Machine-learning estimates, not calculations

{"formula": "F-43m CuCl(110) on Fm-3m BaF2(110)", "xc": "ML-predicted r²SCAN+rVV10", "interfacial work of separation [J/m²]": 0.2}
{"formula": "Ag2O(110) [Pn-3m] on NaCl(110) [Fm-3m]", "xc": "ML-predicted r²SCAN+rVV10", "interfacial work of separation [J/m²]": 0.77}
{"formula": "RbF(100) [Fm-3m] on Cu2CdSnTe4(001) [I-42m]", "xc": "ML-predicted r²SCAN+rVV10", "interfacial work of separation [J/m²]": 0.26}
{"formula": "Co(100) [Fm-3m] on In2Se3(10-10) [P61]", "xc": "ML-predicted r²SCAN+rVV10", "remark": "this method failed a lab check: work of separation", "interfacial work of separation [J/m²]": 1.94}
{"formula": "I41/amd Mo2N(101) on Pnma Sr2Si(100)", "xc": "ML-predicted r²SCAN+rVV10", "remark": "this method failed a lab check: work of separation", "interfacial work of separation [J/m²]": 2.1}
{"formula": "LaCuO3(11-20) [R-3c] on Nb2GaC(10-10) [P63/mmc]", "xc": "ML-predicted r²SCAN+rVV10", "interfacial work of separation [J/m²]": 2.87}
{"formula": "TaRu(111) [P4/mmm] on TiGa3(001) [I4/mmm]", "xc": "ML-predicted r²SCAN+rVV10", "interfacial work of separation [J/m²]": 4.01}
{"formula": "P4/mmm MnIr(101) on F-43m CdTe(111)A", "xc": "ML-predicted r²SCAN+rVV10", "remark": "this method failed a lab check: work of separation", "interfacial work of separation [J/m²]": 1.42}
{"formula": "Cmcm YGe(010) on P213 PtAl(110)", "xc": "ML-predicted r²SCAN+rVV10", "interfacial work of separation [J/m²]": 2.95}
{"formula": "NiAs(10-10) [P63/mmc] on LaSb5O12(10-14) [R-3m]", "xc": "ML-predicted r²SCAN+rVV10", "remark": "this method failed a lab check: work of separation", "interfacial work of separation [J/m²]": 1.02}
{"formula": "ZnCN2(110) [I-42d] on CaMg2N2(10-11) [P-3m1]", "xc": "ML-predicted r²SCAN+rVV10", "interfacial work of separation [J/m²]": 1}
{"formula": "Pt(111) on Ca-ended CaTiO3(010) (orthorhombic perovskite structure)", "xc": "ML-predicted r²SCAN+rVV10", "remark": "this method failed a lab check: a work of adhesion's change between two substrates", "interfacial work of separation [J/m²]": 1.27}
{"formula": "CuSe2(001) [Pnnm] on ZrTe3(001) [P21/m]", "xc": "ML-predicted r²SCAN+rVV10", "interfacial work of separation [J/m²]": 0.32}
{"formula": "Ru(0001) [P63/mmc] on V2AlC(0001) [P63/mmc]", "xc": "ML-predicted r²SCAN+rVV10", "interfacial work of separation [J/m²]": 6.09}
{"formula": "Ti2AlC(0001) [P63/mmc] on Ac2O3(01-11) [P-3m1]", "xc": "ML-predicted r²SCAN+rVV10", "remark": "this method failed a lab check: work of separation", "interfacial work of separation [J/m²]": 1.64}
{"formula": "TiAlN2(001) [P4/mmm] [rock salt (100)] on AgInTe2(001) [I-42d]", "xc": "ML-predicted r²SCAN+rVV10", "remark": "this method failed a lab check: work of separation", "interfacial work of separation [J/m²]": 1.27}